Machine-learning estimates, not calculations

- α-quartz SiO2, Se_O substitutional defect paired with Re substituting for Si at nearest-neighbour distance: estimated HSE06 binding energy at E_F = the conduction band's bottom 1.27 eV
- GeO2 in P42/mnm, 0 state of C_O + V_O complex, rutile: ML-HSE06 kinetic barrier to long-range diffusion 2.92 eV
- C in Fd-3m, nearest-neighbor pair of a Cu_i interstitial and a Ge_C substitution: estimated HSE06 (remark: shallow levels aren't counted) transition level below conduction band (0/-1) 1.09 eV
- 3C-SiC, Al-on-Si substitution paired with the Au_Si substitutional defect at nearest-neighbour distance: estimated HSE06 charge-neutral pair binding energy 0.43 eV
- m-HfO2, Mg_Hf-O_i pair: estimated HSE06 (remark: shallow levels aren't counted) +1/0 ionization level above the VBM 0.83 eV
- YOF, As(i) in the +3 charge state, rhombohedral: ML-HSE06 migration energy 1.83 eV
- Ru in P63/mmc, vacancy-mediated Cu_Ru (V_Ru partner), hcp: ML-predicted r2SCAN hopping barrier for long-range diffusion 2.07 eV
- SiGe, ordered as zinc blende (the real alloy is random), Na at an interstitial site immediately neighbouring the S_Si substitutional defect: ML-HSE06 binding energy, neutral complex from neutral partners 0.6 eV
- zinc-blende ZnTe, complex of substitutional Al on the Zn sublattice and P replacing a Zn atom: ML-HSE06 pair binding energy (Al_Zn(+1) + P_Zn(-1) → Al_Zn–P_Zn(0)) 0.56 eV
- zinc-blende GaP in F-43m, silver at a gallium site next to chlorine on the phosphorus site: ML-HSE06 energy gain upon Ag_Ga(-2) + Cl_P(0) → Ag_Ga–Cl_P(-2) 0.86 eV
- In2O3 in Ia-3, Ga interstitial in charge state +3, bixbyite: ML-r2SCAN migration enthalpy 1.02 eV
- monoclinic ZrO2, Nb on Zr's site next to Si on O's site: ML-predicted HSE06 binding energy (positive if they attract) (Nb_Zr(-1) + Si_O(-2) → Nb_Zr–Si_O(-3)) 0.11 eV
- CdTe in F-43m, mobile interstitial Ru, q = 0, zinc-blende: ML-r2SCAN migration enthalpy 0.68 eV
- wurtzite BeO, 1NN complex of one Cu atom in an interstitial position with an interstitial H atom: surrogate HSE06 (remark: shallow levels aren't counted) +2/0 ionization level above the VBM 4.46 eV
- cubic GaAs, Li on Ga's site next to interstitial Mn: surrogate HSE06 charge-conserving binding energy for Li_Ga(-1) + Mn_i(+2) → Li_Ga–Mn_i(+1) 1.6 eV
- GaN, interstitial Cr atom carrying total charge +2, wurtzite: ML-r2SCAN migration barrier 1.46 eV
- θ-Al2O3 in C2/m, Co_i-Cu_i complex: ML-predicted HSE06 (remark: shallow levels aren't counted) ε(+3/+2) above the valence band maximum 1.82 eV
- zircon-type HfSiO4, Mg on Si's site next to a vacancy of O: estimated HSE06 fixed-charge binding energy for Mg_Si(0) + v_O(+2) → Mg_Si–v_O(+2) 1.96 eV
- Hf0.5Zr0.5O2 in hafnia's polar orthorhombic form, with Hf and Zr in alternate (001) planes, Sc on the Hf sublattice next to substitutional La on the Zr site: ML-predicted HSE06 (remark: shallow levels aren't counted) E(0/-2) − E_VBM 1.26 eV
- β-Ga2O3, Mo_Ga-V_Ga complex: surrogate HSE06 (remark: shallow levels aren't counted) ε(0/-1) measured down from the conduction band edge 1.46 eV
- β-Si3N4 in P63/m, Fe_Si-Ge_Si pair: ML-HSE06 binding energy (positive if they attract) (Fermi level at mid-gap) -0.03 eV
- SnO in P4/nmm, interstitial Ge atoms in charge state 0, tetragonal: ML-r2SCAN hopping barrier for long-range diffusion 0.84 eV
- sinoite (Si2N2O), Mn atom occupying a Si site next to an extra, interstitial H atom: ML-predicted HSE06 binding energy of the pair in charge state -3 -0.89 eV
- SnO2 in P42/mnm, interstitially diffusing Si in the +2 charge state, rutile: estimated HSE06 migration barrier 1.31 eV
- zinc-blende InP, barium substituting for indium next to substitutional lithium on the indium sublattice: surrogate HSE06 (remark: shallow levels aren't counted) charge transition level (+1/0) below the conduction band minimum 1.21 eV
- MgO, vacancy-assisted Cl on O sites (with V_O) in the -1 charge state, rock-salt: ML-predicted r2SCAN long-range migration barrier 5.15 eV
- zinc-blende ZnS, Sr-on-Zn substitution as a nearest neighbour of a single Ge atom replacing Zn: estimated HSE06 neutral-state association energy 0.21 eV
- zinc-blende ZnSe, interstitially diffusing In in charge state +1: ML-estimated HSE06 energy barrier for diffusion (excluding formation) 0.92 eV
- hexagonal La2O3, Nb_La-Mn_i pair: ML-HSE06 binding energy for all-neutral constituents 1.06 eV
- monoclinic InGaZnO$_{4}$ (IGZO) in P2/m, vanadium interstitial neighboring the N interstitial, compositionally ordered alloy: ML-estimated hybrid DFT (HSE06) (remark: shallow levels aren't counted) transition level above valence band (+3/+2) 0.69 eV
- diamond cubic Si in Fd-3m, Pd_Si-Sn_Si pair: ML-estimated HSE06 (remark: shallow levels aren't counted) position of the +1/0 level above the VBM 0.36 eV
- ZrSiO4 in I41/amd, nearest-neighbor pair of a H atom at an interstitial site and Be in place of one Si atom: ML-estimated HSE06 (remark: shallow levels aren't counted) (0/-1) level measured from the valence band maximum 1.15 eV